{"formula": "Al2ZnTe2S2", "sg": "I-4", "case": "(100) surface, from the bulk band edges", "xc": "ML-DFT-HSE06", "ionization energy [eV]": 6.90}
{"formula": "RbLiLu2Cl8", "sg": "I41/a", "xc": "ML-r2SCAN0", "static relative permittivity": 6.7}
{"formula": "Ag₂BaSnS₄(001)/rhombohedral CuAlO₂(011̄2) heterojunction", "xc": "ML-r2SCAN+rVV10 with HSE06 band edges", "valence-band offset (Ag₂BaSnS₄ minus CuAlO₂) [eV]": 0.75}
{"formula": "BiAlGeO5", "sg": "Pbam", "case": "(010) surface", "xc": "ML-DFT-r2SCAN", "surface energy σ [J/m2]": 0.80}
{"formula": "amorphous B51Si19Ba19Al11 oxide", "xc": "ML-DFT-r2SCAN", "remark": "a learned potential made the glass", "static relative permittivity εr": 6.63}
{"formula": "BiCuS₂(001) covered by YGa₂(0001)", "xc": "ML-r2SCAN+rVV10 with HSE06 band edges", "remark": "this method failed a lab check", "electron Schottky barrier [eV]": 0.05}
{"formula": "NiCuSn", "sg": "P42/mmc", "xc": "ML-DFT-r2SCAN", "intraband plasma frequency [eV]": 6.29}
{"formula": "Cs2CaPt2(CN)8", "sg": "P4/mmm", "xc": "ML-DFT-r2SCAN", "shear modulus μ [GPa]": 9.5}